Estimates from a network trained on simulations (not simulated directly)

crystal & symmetry & system & method & remark & transition level above valence band (0/-1) [eV] \\
\hline
Cd2SeS & P-4m2, #115 & N substituting for Se & ML-HSE & further charges may be stable & 0.39 \\
Ge2SeS & P2_1/m, #11 & Au substituting for Ge & ML-DD-RSH-CAM & further charges may be stable & 0.33 \\
Ga2SiS & I-42d, #122 & As substituting for Si & ML-HSE & further charges may be stable & 1.81 \\
Ge3N4 & P31c & Ge on N's site & ML-r²SCAN with HSE06 band edges & further charges may be stable & 2.67 \\
AlN & P6_3mc, #186 & Cr substituting for Al & ML-HSE & further charges may be stable & 3.69 \\
ZrMo2O8 & C2/m & Co on Zr's site & ML-r²SCAN+rVV10 with HSE06 band edges & further charges may be stable & 1.60 \\
Sr3AlAs3 & Cmce, #64 & Ag substituting for Sr & ML-r²SCAN+rVV10 with HSE06 band edges & further charges may be stable & 0.30 \\
Ga3AlAs4 & P-43m, #215 & Mg substituting for Ga & ML-r²SCAN with HSE06 band edges & further charges may be stable & 0.03 \\
BeGeNP & I-4m2 & Be vacancy & ML-HSE & further charges may be stable & 0.51 \\
CaSiN2 & Pbca & C on N's site & ML-r²SCAN with HSE06 band edges & further charges may be stable & 1.76 \\
V2RuSi6 & C222, #21 & P substituting for Si & ML-HSE & further charges may be stable & 0.92 \\
AlAs & F-43m, #216 & Co substituting for Al & ML-DD-RSH-CAM & further charges may be stable & 0.47 \\
triclinic CaSi2O5 & - & Al substituting for Si & ML-r²SCAN with HSE06 band edges & further charges may be stable & 1.55 \\
Ga7BN8 & Cm, #8 & Be substituting for B & ML-DD-RSH-CAM & further charges may be stable & 0.57 \\
Rb2PtC2 & P-3m1, #164 & Al substituting for C & ML-r²SCAN with HSE06 band edges & further charges may be stable & 1.15 \\
CsAlO2 & Pna2_1, #33 & O self-interstitial & ML-r²SCAN with HSE06 band edges & further charges may be stable & 2.94 \\
Cu2BeSnS4 & I-42m & Ca on Sn's site & ML-DD-RSH-CAM & further charges may be stable & 0.52 \\
Ge2TeSe & Pm, #6 & H at an interstitial site & ML-r²SCAN+rVV10 with HSE06 band edges & further charges may be stable & 0.00 \\
SrSiO3 & P-1, #2 & Al substituting for Si & ML-r²SCAN with HSE06 band edges & further charges may be stable & 1.34 \\
Ga2Te3 & Fd-3, #203 & Te vacancy defect & ML-HSE & further charges may be stable & 0.68 \\
CsRbBi2 & P2_1/c, #14 & C substituting for Bi & ML-r²SCAN+rVV10 with HSE06 band edges & further charges may be stable & 0.72 \\
Rb2Te3 & Cmc2_1, #36 & Sb substituting for Te & ML-r²SCAN+rVV10 with HSE06 band edges & further charges may be stable & 1.02 \\
HgF2 & P4_2/mnm, #136 & H at an interstitial site & ML-r²SCAN with HSE06 band edges & further charges may be stable & 2.77 \\
Sc4In2O9 & P-3c1 & Mg on In's site & ML-DD-RSH-CAM & further charges may be stable & 1.65 \\